Q: What does ML-r²SCAN give for a (11-20)-oriented rhombohedral TmSc3Ti31SnC33 surface [R-3m]?
A: The surface energy σ is 2.41 J/m^2.

Q: What does ML-PBEsol give for the (100) surface of In4GaBi [Immm]?
A: The surface energy σ is 0.41 J/m^2.

Task: estimate the ML-r²SCAN+rVV10 result for the (001) surface of Sn6CsP2Se3 [C2/m].
Answer: surface energy σ 0.34 J/m^2

Q: What does ML-r²SCAN+rVV10 give for a (10-13)-oriented hexagonal NbVSe4 surface [P-6m2]?
A: The surface energy σ is 0.65 J/m^2.